Machine-learning estimates, not calculations

Within estimated r2SCAN+rVV10, P63/mmc Tm(10-10) on I4/mmm Sr3Ti2O7(001) (remark: this method failed a lab check: work of separation) is found to have a work of separation of 1.7 J/m2.